| formula | symmetry | method | stiffness coefficient c12 [GPa] |
|---|---|---|---|
| Ag2ClAlF6 | C2/m | ML-r2SCAN | 40 |
| HfGa6Si3SbRh5 | I-4m2, No. 119 | ML-r2SCAN | 105 |
| C10H8BrCuN2P | P-1 | ML-r²SCAN+rVV10 | 8 |
| Ta5Cr4Ir | P4/mmm, No. 123 | ML-r2SCAN | 159 |
| Cr2SeS3 | P3m1, No. 156 | ML-r²SCAN+rVV10 | 42 |
| AgGeTe4 | P2/m, No. 10 | ML-r²SCAN+rVV10 | 33 |
| Pt5Ni4Zn | P4/mmm, No. 123 | ML-r2SCAN | 129 |
| Ti9Pt2C8 | R-3m, No. 166 | ML-r2SCAN | 135 |
| Pd3ZrSe4 | P-43m, No. 215 | ML-r²SCAN+rVV10 | 34 |
| YTiSi | P4/nmm, No. 129 | ML-r2SCAN | 79 |
| Mn2V2Sc | P2/m | ML-r2SCAN | 38 |
| Ca3TiBe15GaPd6 | P4_2/mcm, No. 132 | ML-r2SCAN | 63 |
| Co(SeO4)F | P-1 | ML-r²SCAN+U | 28 |
| TaPtAl | P-62m, No. 189 | ML-r2SCAN | 152 |
| CeTiSn | I4/mmm, No. 139 | ML-r2SCAN | 51 |
| CsRbCaSnBr6 | I4/mcm | ML-r²SCAN+rVV10 | 13 |
| YVSi3 | P63/mmc | ML-r2SCAN | 75 |
| Mn2Pt9Ge | P4/mmm, No. 123 | ML-r2SCAN | 195 |
| Co6GaP4 | P-6m2, No. 187 | ML-r2SCAN | 159 |
| Sr6MgSb2 | P-62m, No. 189 | ML-r2SCAN | 17 |
| LaRhAgZn2 | P4/nmm | ML-r2SCAN | 66 |
| MnH4La4O4 | C2, No. 5 | ML-r2SCAN | 60 |
| ZrSi2Bi | P41212 | ML-r2SCAN | 57 |
| AcGaAlH | P3m1, No. 156 | ML-r2SCAN | 34 |